compound; space group; functional; second-order elastic constant C33 [GPa]
CuDySe3Sr; Pnma; ML-r²SCAN+rVV10; 90
PS8V4; R3m; ML-r2SCAN meta-GGA; 83
Ti4InP; P4/mcc; ML-r2SCAN meta-GGA; 201
O13S4Sb2; Pc; ML-r2SCAN meta-GGA; 49
Y2Sc6In4ReRu2; I4/mmm; ML-r2SCAN meta-GGA; 128
O6RhSc2Sn; R3; ML-r²SCAN+U and HSE06; 232
Er3La3Se2SiTe3; P4/mmm; ML-r²SCAN+rVV10; 147
C14H16Cl2N4O4; C2/c; ML-r²SCAN+rVV10; 29
AgAl2Ni2WZr2; R3m; ML-r2SCAN meta-GGA; 248
Pt3Rh3Sc8Sn2; R-3m; ML-r2SCAN meta-GGA; 186
La3SbSe4Sr; P4/mmm; ML-r²SCAN+rVV10; 130
Ge2IrNi3Sc3; P-62m; ML-r2SCAN meta-GGA; 191
MnOSSr; Cmc21; ML-r2SCAN meta-GGA; 100
FePd5Sn6; I4/mmm; ML-r2SCAN meta-GGA; 153
AlAs2Mo2Ti; P4/mmm; ML-r2SCAN meta-GGA; 282
IrMoSi; Pnma; ML-r2SCAN meta-GGA; 479
Ho2Mg3S12Sn3; Pmc21; ML-r2SCAN meta-GGA; 104
FeN6Pt2; P-31m; ML-r2SCAN meta-GGA; 358
O4SeSn; P3121; ML-r²SCAN+rVV10; 44
Ga4Rh2Sr3; C2/m; ML-r2SCAN meta-GGA; 83
FeMo2O6; P-31m; ML-r2SCAN meta-GGA; 205
ScTi2B2N2; P63/mmc; ML-r2SCAN meta-GGA; 486
GaPt5Si; P4/mmm; ML-r2SCAN meta-GGA; 334
AgIrNi2; P4/mmm; ML-r2SCAN meta-GGA; 226
Ir8S7Sb7SeSn; Pca21; ML-r2SCAN meta-GGA; 292
Al2InSc6; Immm; ML-r2SCAN meta-GGA; 122
YZn3; Cmcm; ML-r2SCAN meta-GGA; 135
CaCdP4Si2; C2; ML-r²SCAN+rVV10; 91
N21Ni4PdTi19; C2/m; ML-r2SCAN meta-GGA; 485
Ge4La2MgRh3; P-4m2; ML-r2SCAN meta-GGA; 162
Au2RbSe2Tl; Amm2; ML-r²SCAN+rVV10; 42
CuDy3S7Sn; P63; ML-r2SCAN meta-GGA; 87